Please note that all values here are machine-learned estimates of the indicated method's results, not actual calculations or measurements. Some random noise has been added.

Surrogate DFT-HSE06 predicts the binding energy (positive if they attract) (between neutral defects) for a complex of interstitial Ag and interstitial vanadium in magnesium oxide (MgO) to be about 3.1 eV.
Within surrogate DFT-r2SCAN, the minimum segregation energy (interface minus semiconductor interior, at the most favourable site) for an extra ruthenium atom between lattice sites at the interface of ScNi<sub>2</sub>Ga on Si(100) (remark: an idealized interface) comes to -2.2 eV.
As for zirconium at an interstitial site sitting between the Ti film and the SiGe(100) surface (remark: an idealized interface), the interfacial segregation energy (energy at the preferred interface site, taking the semiconductor interior as zero) with surrogate DFT-r2SCAN comes out at about -3.6 eV.
Our surrogate DFT-HSE06 estimate of the binding energy (positive if they attract) (between neutral defects) for a B–Ga defect pair (B_Si–Ga_Ge) in zinc-blende SiGe (atomically ordered alloy) is 0.40 eV.
The table lists the surrogate r²SCAN+rVV10 relaxed separation work for a film of NiAl(110) on VSi<sub>2</sub>(11-21) (C40 structure) with manganese impurities at 4.8e14 cm⁻² at the interface (remark: this method has passed no lab check, and failed one on pairs that react) as about 3.0 J m-2.
The surrogate r²SCAN+rVV10 functional places the relaxed work of adhesion for a layer of Os(0001) on a substrate of B-terminated ScB<sub>2</sub>(0001) (aluminium diboride structure) with a sheet density of 1.0e15 chlorine atoms per cm² sandwiched between them (remark: this method has passed no lab check, and failed one on pairs that react) at 0.90 J m-2.
The predicted relaxed work of adhesion for the Cu(001)/CoSi(110) (FeSi structure) interface after the addition of 7.4e14 atoms/cm² of oxygen (remark: not checked against measurements), using surrogate DFT-r2SCAN, is about 1.6 J m-2.
Estimated attachment energy (one extra neutral interstitial joining a neutral cluster, positive if bound) for the complex formed when an interstitial nitrogen atom joins a vacancy decorated with three Se on adjacent substitutional sites in germanium (surrogate DFT-HSE06): about 1.3 eV.
Surrogate DFT-r2SCAN | the Sn(100)/TiSi<sub>2</sub>(001) (C49 structure) stack with phosphorus impurities at 7.4e14 cm⁻² between the layers (remark: not checked against measurements) | work of separation (relaxed separated slabs minus the joined interface, per unit area, with the impurity on its preferred side) | about 0.42 J m-2
The predicted binding energy (positive if they attract) (between neutral defects) for the Ba-Sc pair (Ba_Si–Sc_Ge) in zincblende Si0.5Ge0.5 (long-range-ordered alloy), using surrogate DFT-HSE06, is 2.50 eV.
The value we adopt for the surrogate DFT-HSE06 Eb (neutral pair from neutral constituents, positive if bound) of the vacancy-germanium pair (V_O–Ge_Sn) in α-SnO (P4/nmm) is 0.59 eV.
Applied to the (Zrᵢ + Cᵢ) complex in alpha-gallium nitride, surrogate DFT-HSE06 gives the E_b for neutral defects (positive = bound) as about 2.51 eV.
When a Ta interstitial neighboring Si-site Be (Ta_i–Be_Si) in zinc-blende SiGe (F-43m, #216, ordered alloy) is treated with surrogate DFT-HSE06, the association energy for neutral pair from neutral constituents (energy cost of separating the pair) is about 2.00 eV.
